Estimates, from a fitted model

Columns: ML-estimated lattice constant a [Å]; ML-estimated heat conductivity [W/(m K)]; ML-estimated atomic volume [Å³ per atom]; ML-estimated Young's modulus E [gigapascals]; ML-estimated bulk modulus [gigapascals]
BiCsO6Ti2 [P4mm]: 4.529 1.45 14.03 114 73
Ba2.8Mn1.2P3 [I-43d, #220]: 9.51 1.20 28.5 61 43
Ge4Rh2O [Fd-3m, #227]: 9.35 4.28 15.69 148 140
Al0.096Ti0.864V0.21Cr1.83 [Fd-3m]: 8.04 20.6 13.71 196 180
Zr6Sn2.48P0.52 [P-62m]: 8.06 8.5 21.6 159 110
In4Se [P-421c, #114]: 5.789 10.9 27.6 42.2 37
Mn3CoBi [P213, #198]: 5.596 4.28 15.55 120 90
Ag2Br6GaNa [Fm-3m, #225]: 10.12 0.357 29.1 16.3 17
Sr0.018Ca0.282La1.25Ba1.45Cu3O6.4 [P4/mmm, #123]: 3.843 2.76 14.02 146 100
Gd2FeAl4Pb2 [I4/mmm, #139]: 4.787 11.5 21.1 98 76
LaCu2P2 [P-3m1]: 4.057 9.4 17.60 128 90
Sr3EuCoO6 [R-3c, #167]: 9.62 2.04 14.19 149 120
AgSb(PS3)2 [P-31c, #163]: 6.45 1.01 22.0 36.7 27
Gd4SnTe [F-43m, #216]: 8.66 1.13 29.6 70 55
YSi4Os9 [I4/mcm, #140]: 7.33 9.4 14.46 320 290
Co2GeS4 [Fd-3m, #227]: 8.66 2.96 16.38 122 100
Li0.3Na0.7NbIn0.032O3 [R3c, #161]: 5.827 2.54 11.68 133 110
SrAl1.58I2.42 [I4/mmm, #139]: 5.895 3.15 35.7 23.7 18
Ho0.05Sm0.95 [R-3m, #166]: 4.661 7.1 33.2 50 38
LaCuSi3 [I4mm, #107]: 4.272 28.3 18.01 145 100
Cs2NaTbCl6 [Fm-3m, #225]: 10.87 0.75 31.1 28.1 21
SnAl3C [Pm-3m, #221]: 4.012 19.5 16.21 146 100
V2Ni [I4/mcm, #140]: 6.001 13.0 12.87 197 200
Cr0.6Zr0.4N0.73 [Fm-3m, #225]: 4.179 14.6 10.86 331 220